Machine-learning estimates, not calculations

Within surrogate r2SCAN+rVV10, the δ-TaNi3 (010)/orthorhombic YF3 (010) interface (remark: this method failed a lab check: work of separation) is found to have a work of separation per unit area of 0.93 J m⁻². Within surrogate r2SCAN+rVV10, the tetragonal BaNb7O9 (001)/SiC (110) [F-43m] interface (remark: this method failed a lab check: work of separation) is found to have a work of separation per unit area of 1.86 J m⁻².